Estimated by a model fitted to DFT

When the tetragonal Mo3B2(201)/cubic VH2(110) interface is calculated with ML-predicted r2SCAN+rVV10, the ideal work of separation is 3.71 J/m^2.
We ran ML-predicted r2SCAN+rVV10 on the orthorhombic InS(100)/hexagonal BN(0001) interface and found that its ideal work of separation is 0.18 J/m^2.
When the β-W(110)/trigonal Pr2O2S(0001) interface is calculated with ML-predicted r2SCAN+rVV10 (remark: this method failed a lab check: work of separation), the ideal work of separation is 1.96 J/m^2.
When the cubic ZnS(100)/cubic C(100) interface is calculated with ML-predicted r2SCAN+rVV10, the ideal work of separation is 3.37 J/m^2.